# Estimates from a network trained on simulations for possibly hypothetical materials (not calculations)

ML-DFT (r2SCAN) run on Cr18C13 (P21/m) finished: bulk modulus B = 218 GPa